# Output of a DFT surrogate (not first-principles results)

[ML-r²SCAN+rVV10] Y(0001) bonded to ZnO(11−20) (remark: this method failed a lab check): interfacial work of separation = 3.0 J m-2